Estimates, from a fitted model

Each compound, then its ML-estimated direct gap [electron volts]
Ba2CdN2 is 1.19
In2Se3Te3W is 1.15
KAl2F7 is 11.01